Surrogate-model predictions

ML-predicted r2SCAN+rVV10 gives a film of NbO(100) [Pm-3m] on MgO(100) [Fm-3m] (remark: this method failed a lab check: work of separation) an ideal work of separation of 2.33 J m-2.